Machine-learning estimates, not calculations

ML-predicted r2SCAN+rVV10 gives Pnma Nb2C(201) on Pnma Ca2Ge(100) (remark: this method failed a lab check: work of separation) an interface separation energy of 1.77 J/m^2.

ML-predicted r2SCAN+rVV10 gives the MnSb(10-11)/SrTl(110) interface an interface separation energy of 1.58 J/m^2.